Approximate values: calculated results with some random noise added.

In approximate HSE, the solute energy within Al₀.₅Ga₀.₅As referenced to that within GaAs associated with the Al₀.₅Ga₀.₅As/GaAs(001) heterojunction with an interfacial S_As defect (1.56×10¹⁴ per cm²) is -0.14 eV.
The most negative segregation energy obtained with approximate r²SCAN for Au with F in solid solution (600 K) is -0.13 eV.
The table lists the approximate r2SCAN+rVV10 with HSE06 band edges conduction band offset ΔE_c (positive if lower in WSeS) for a BiOCl/WSeS heterobilayer as about -1.1 eV.
As for a pair made of a vacancy on the gallium sublattice and arsenic substituting for nitrogen in GaN (gallium nitride) (remark: As_N–v_Ga(0) can rearrange into a lower defect; As_N–v_Ga can rearrange into a lower defect), the pairing energy for neutral defects (energy released on pairing) with approximate HSE comes out at about 3.75 eV.
If you need the pairing energy for Fermi level at the valence band maximum (energy released on pairing) for a pair made of a substitutional selenium impurity and a substitutional germanium impurity in Si (silicon), approximate HSE gives about -0.1 eV.
Using approximate r2SCAN+rVV10 with HSE06 band edges, we find that the conduction band offset ΔE_c (positive if lower in Bi₂Te₂S) for a SbI₃/Bi₂Te₂S heterobilayer is about 1.08 eV.
Estimated Schottky barrier to the valence band for a Ru/O-terminated diamond(001) Schottky contact (remark: this method failed its lab check) (approximate r2SCAN with HSE06 band edges): about 1.98 eV.
The approximate HSE06+SOC number for the E_seg relative to the bulk of the S-for-Si substitution in layer 1 of wide a-Ti₀.₅₀(Si,Ge)0.50/Si₀.₅Ge₀.₅ interface sample 6 (site 1, NN: 1 Ge + 3 Si) is about -1.96 eV.
Using approximate HSE, we find that the pairing energy for neutral defects (energy released on pairing) for a pair made of tantalum substituting for hafnium and strontium substituting for hafnium in monoclinic hafnium oxide (remark: the host may rearrange around Sr_Hf(0)) is 4.2 eV.
Turning to the Al₀.₂₅Ga₀.₇₅N/GaN(0001) heterojunction with an interfacial As_N defect (2.85×10¹⁴ per cm²), the approximate HSE change in the band offsets of Al₀.₂₅Ga₀.₇₅N relative to GaN amounts to about -0.2 eV.
For a pair made of a vacancy on the germanium sublattice and hafnium substituting for germanium in alpha-quartz germanium dioxide (P3₁21) (remark: v_Ge can rearrange into a lower defect), the pairing energy for Hf_Ge (q = 0) + V_Ge (q = -1) ⇌ (Hf_Ge–V_Ge) (q = -1) (energy released on pairing) expected from approximate r²SCAN is 2.79 eV.
